Machine-learning estimates, not calculations

ML-predicted HSE06 hybrid DFT gives Sn interstitial migration in zinc-blende GaSb (q=0) a migration barrier of 0.84 eV.
estimated HSE06 hybrid DFT predicts that a Ge–Ga defect pair (Ge_C–Ga_C) in diamond (C) (remark: shallow levels aren't counted) has a transition level above valence band (+1/0) of 2.21 eV.